# Surrogate-model predictions for known or invented materials (not simulated directly)

When the Ca-Mg-Mn-Bi compound Ca7Mg7MnBi (C2) is calculated with ML-r2SCAN+rVV10, the bulk modulus is 29.6 GPa.